Estimated by a model fitted to DFT

Within surrogate HSE06, Cd on In's site next to Li on In's site in cubic In2O3 (remark: shallow levels aren't counted) is found to have a -1/-2 transition level relative to the CBM (downward) of 0.96 eV.

Within surrogate HSE06, aluminum in place of one hafnium atom paired with a Sr_Hf substitution in o-HfO2 [Pca21] (remark: shallow levels aren't counted) is found to have an energy of the 0/-1 transition below the conduction band bottom of 5.11 eV.